TaHf₂EuSr₃O₁₁ (No. 1) by ML-r²SCAN → optical dielectric constant calculated with r2SCAN 4.31
Ga₃In₂Al₃S₈ (No. 194) by ML-r²SCAN → optical dielectric constant calculated with r2SCAN 6.11
Mo₃V₂O₁₄ (No. 143) by ML-HSE → optical permittivity ε_opt 4.72
RhNdZnO₄ (No. 74) by ML-HSE → optical permittivity ε_opt 4.78
silver metaborate (No. 15) by ML-HSE → optical permittivity ε_opt 3.50
VHP₂O₇ (No. 4) by ML-HSE06, on the structure from r²SCAN+U → electronic contribution to the relative permittivity at the HSE06 level 2.83
Hf₃Ge₂O₁₀ (No. 164) by ML-HSE → optical permittivity ε_opt 3.83
Sc3MnO6 (P-1) by ML-HSE → optical permittivity ε_opt 4.33
LuSCl (No. 59) by ML-HSE → optical permittivity ε_opt 4.09
W₂Sr₃O₉ (No. 167) by ML-HSE → optical permittivity ε_opt 3.71
AcPrO₂Te (No. 59) by ML-r²SCAN → optical dielectric constant calculated with r2SCAN 5.78
NbMnNaO₃ (No. 156) by ML-HSE → optical permittivity ε_opt 5.70
Pd₂AuFrCl₆ (No. 205) by ML-r²SCAN → optical dielectric constant calculated with r2SCAN 7.40
La2(HPO3)3 (Pnma) by ML-r²SCAN → optical dielectric constant calculated with r2SCAN 2.97
cesium hexafluoroscandate (No. 14) by ML-r²SCAN → optical dielectric constant calculated with r2SCAN 2.22
PdCuRbSe₅ (No. 215) by ML-r²SCAN and PBEsol+U → optical permittivity ε_opt 10.8
calcium metaplumbate (No. 20) by ML-r²SCAN → optical dielectric constant calculated with r2SCAN 5.12
Cu2Zr7O16 (Fddd) by ML-HSE → optical permittivity ε_opt 4.58
Am₄Gd₂O₉ (No. 12) by ML-HSE06, on the structure from r²SCAN → electronic contribution to the relative permittivity at the HSE06 level 4.62
V₃Mg₉As₃PO₂₈ (No. 12) by ML-r²SCAN+U and HSE06 → optical permittivity ε_opt 3.50
potassium lutetium tetrafluoride (No. 141) by ML-HSE06, on the structure from r²SCAN → electronic contribution to the relative permittivity at the HSE06 level 2.11
Hg₄AsF₅ (No. 65) by ML-r²SCANh → optical permittivity ε_opt 4.58
ruthenium(III) oxide (No. 60) by ML-PBE0 → optical permittivity ε_opt 13.1
NiSrOS (No. 36) by ML-r²SCAN → optical permittivity ε_opt 5.55
Hf2B2O7 (P21/m) by ML-HSE → optical permittivity ε_opt 3.78
Mg₃SbMoN₅ (No. 7) by ML-r²SCAN → optical permittivity ε_opt 6.32
NbHgO₃ (No. 92) by ML-r²SCAN → optical permittivity ε_opt 6.04
RuBi₂GaIn₃O₁₁ (No. 146) by ML-r²SCAN → optical permittivity ε_opt 6.16
Y₃K₃TeS₈ (No. 166) by ML-r²SCAN and r²SCAN+rVV10 → optical permittivity ε_opt 5.17
Cu₃AlO₇P (No. 71) by ML-r²SCAN → optical permittivity ε_opt 3.99
BeRbKCO₃F₂ (No. 2) by ML-r²SCAN → optical permittivity ε_opt 2.09
Nb₂NaKSi₂O₁₀ (No. 26) by ML-r²SCAN → optical dielectric constant calculated with r2SCAN 3.40